Properties predicted by machine learning for known or invented materials (not calculations)

[ML-r2SCAN+rVV10] α-Al (111)/tetragonal W5Si3 (101), lattice match 3 (remark: this method failed a lab check): ideal work of separation (W_sep) = 3.28 J/m2
[ML-r2SCAN+rVV10] cubic Co2MnSi (111)/cubic SrTl (111) (remark: this method failed a lab check): ideal work of separation (W_sep) = 2.43 J/m2
[ML-r2SCAN+rVV10] tetragonal Hf3Te2 (001)/orthorhombic CaTiO3 (010) (remark: this method failed a lab check): ideal work of separation (W_sep) = 0.48 J/m2
[ML-r2SCAN+rVV10] orthorhombic Si2N2O (110)/cubic Ge (100) (remark: this method failed a lab check): ideal work of separation (W_sep) = 1.43 J/m2
[ML-r2SCAN+rVV10] cubic Sr3SnO (100)/cubic VN (100) (remark: this method failed a lab check): ideal work of separation (W_sep) = 1.31 J/m2
[ML-r2SCAN+rVV10] tetragonal AlInP2 (112) [zincblende (110)]/hexagonal Zr (0001) (remark: this method failed a lab check): ideal work of separation (W_sep) = 2.86 J/m2
[ML-r2SCAN+rVV10] β-Ta2N (0001)/tetragonal AgInS2 (110) (remark: this method failed a lab check): ideal work of separation (W_sep) = 3.04 J/m2
[ML-r2SCAN+rVV10] fcc Pt (100)/wurtzite-stannite Cu2ZnSiS4 (010) (remark: this method failed a lab check): ideal work of separation (W_sep) = 1.69 J/m2
[ML-r2SCAN+rVV10] cubic ScPd3 (100)/hexagonal MnTe (10-10) (remark: this method failed a lab check): ideal work of separation (W_sep) = 1.91 J/m2
[ML-r2SCAN+rVV10] Fm-3m Al(100) on R-3m PtCoO2(0001), fit 2 (remark: this method failed a lab check): ideal work of separation (W_sep) = 6.67 J/m2
[ML-r2SCAN+rVV10] α-Ta (110)/hexagonal MgTe (11-20) (remark: this method failed a lab check): ideal work of separation (W_sep) = 1.60 J/m2
[ML-r2SCAN+rVV10] R-3m Ca2PI(10-11) on Cmcm ZrSi2(001) (remark: this method failed a lab check): ideal work of separation (W_sep) = 0.78 J/m2
[ML-r2SCAN+rVV10] cubic K2Pt (111)/rhombohedral InSe (0001) (remark: this method failed a lab check): ideal work of separation (W_sep) = 0.27 J/m2
[ML-r2SCAN+rVV10] hexagonal PrBr3 (11-20)/cubic PbTe (100) (remark: this method failed a lab check): ideal work of separation (W_sep) = 0.18 J/m2
[ML-r2SCAN+rVV10] tetragonal ScPO4 (110)/γ-Bi2MoO6 (120) (remark: this method failed a lab check): ideal work of separation (W_sep) = 0.80 J/m2
[ML-r2SCAN+rVV10] CsCl-type TlCl (100)/fcc Cu (110), lattice match 3 (remark: this method failed a lab check): ideal work of separation (W_sep) = 0.82 J/m2
[ML-r2SCAN+rVV10] monoclinic AlGa3N4 (010) [wurtzite (11-20)]/tetragonal Pd4Se (001) (remark: this method failed a lab check): ideal work of separation (W_sep) = 2.48 J/m2
[ML-r2SCAN+rVV10] fcc Pd (100)/cubic Rb2PtCl6 (100), lattice match 4 (remark: this method failed a lab check): ideal work of separation (W_sep) = 0.51 J/m2
[ML-r2SCAN+rVV10] bcc Na (110)/tetragonal ZnSnAs2 (110) (remark: this method failed a lab check): ideal work of separation (W_sep) = 1.13 J/m2
[ML-r2SCAN+rVV10] C15 MgCu2 (110)/rocksaline MgWN2 (10-12) (remark: this method failed a lab check): ideal work of separation (W_sep) = 2.53 J/m2
[ML-r2SCAN+rVV10] cubic InSb (100)/tetragonal ZnP2 (001) (remark: this method failed a lab check): ideal work of separation (W_sep) = 0.61 J/m2
[ML-r2SCAN+rVV10] monoclinic Nb2Se (100)/M-LiTa3O8 (110) (remark: this method failed a lab check): ideal work of separation (W_sep) = 1.10 J/m2
[ML-r2SCAN+rVV10] Pm-3n Nb3Te(100) on P-3m1 La2O2S(0001), fit 3 (remark: this method failed a lab check): ideal work of separation (W_sep) = 1.67 J/m2
[ML-r2SCAN+rVV10] Cc Cu2SiSe3(010) on I-42d CuGaS2(110) (remark: this method failed a lab check): ideal work of separation (W_sep) = 1.27 J/m2
[ML-r2SCAN+rVV10] I4/mcm CuAl2(101) on Pnma Sb2S3(100) (remark: this method failed a lab check): ideal work of separation (W_sep) = 0.82 J/m2
[ML-r2SCAN+rVV10] tetragonal SrO2 (001)/trigonal SiO2 (10-10) (remark: this method failed a lab check): ideal work of separation (W_sep) = 1.78 J/m2
[ML-r2SCAN+rVV10] bcc Li (100)/orthorhombic Mo2C (111) (remark: this method failed a lab check): ideal work of separation (W_sep) = 2.54 J/m2
[ML-r2SCAN+rVV10] Fm-3m La(110) on P-3m1 Pr2O3(0001) (remark: this method failed a lab check): ideal work of separation (W_sep) = 1.24 J/m2
[ML-r2SCAN+rVV10] Pnma PtSi(011) on P63/mmc MoS2(0001) (remark: this method failed a lab check): ideal work of separation (W_sep) = 0.51 J/m2
[ML-r2SCAN+rVV10] cubic CoSi (100)/bcc Li (100) (remark: this method failed a lab check): ideal work of separation (W_sep) = 2.18 J/m2
[ML-r2SCAN+rVV10] rhombohedral NaHoS2 (10-14)/rhombohedral CaPtF6 (01-12) (remark: this method failed a lab check): ideal work of separation (W_sep) = 0.71 J/m2
[ML-r2SCAN+rVV10] hexagonal Zr (0001)/anti-ThCr2Si2-type La2BiO2 (103) (remark: this method failed a lab check): ideal work of separation (W_sep) = 2.21 J/m2